To the reader: each result here is what a machine-learned model estimates the named functional would give, not a calculation or measurement. Some random noise has been added.

For the binding energy of the complex for neutral pair from neutral constituents (positive = bound) for a copper–hydrogen defect pair (Cu(i)–H(S)) in 2H-molybdenum disulphide (P6_3/mmc), the ML-HSE06 value is 0.7 eV.
In the ML-r²SCAN description of silver (111) deposited over 5.0 oxygen atoms per square nanometre on Hf-terminated hafnium diboride (0001) (remark: not checked against measurements), the relaxed work of separation is 1.7 J/m^2.
System: silver replacing gallium adjacent to a fluorine interstitial defect in zinc blende AsGa (F-43m); functional: ML-HSE06; binding energy (positive if they attract) (between neutral defects): 0.7 eV.
For the Eb (positive = bound) for neutral pair from neutral constituents of a defect pair of a molybdenum vacancy and a rhenium-for-molybdenum substitution in 2H-MoS2 (P63/mmc), ML-HSE06 yields 0.60 eV.
System: an overlayer of palladium (001) on strontium molybdate(IV) (110) with aluminum at a coverage of 0.83 ML at the buried interface (remark: not checked against measurements); functional: ML-r²SCAN; interfacial work of separation (both surfaces relaxed, impurity retained by the one that binds it more strongly): 2.31 J/m^2.
We consider a complex of one vacancy and one C on adjoining lattice sites in Ge with interstitial gold attached, for which the ML-HSE06 sequential binding energy (energy with which the preformed neutral cluster holds one further neutral interstitial) is 5.07 eV.
The ML-HSE06 data give the pairing energy for neutral defects (positive if bound) for the Ni–Ru complex (Ni_Ge–Ru_Si) in zinc-blende SiGe (F-43m, cubic, ordered alloy structure) as 0.3 eV.
For the (As_Ti–Ba_Ti) defect complex in rutile TiO2 (#136), we find the ML-HSE06 binding energy (positive if they attract) (between neutral defects) to be 3.1 eV.
The ML-r2SCAN+rVV10 data give the film-substrate work of separation (including relaxation, with the impurity remaining on the surface where it is more stable) for an overlayer of aluminum (001) on C49-type titanium disilicide (001) with 3.2 atoms of zirconium per square nanometre at the buried interface (remark: this method has passed no lab check, and failed one on pairs that react) as about 2.8 J/m^2.
Within ML-HSE06, the overall cluster binding energy (all species neutral, positive when more stable than the fully separated parts) for a single Bi2SV defect in Si (silicon) comes to 6.6 eV.
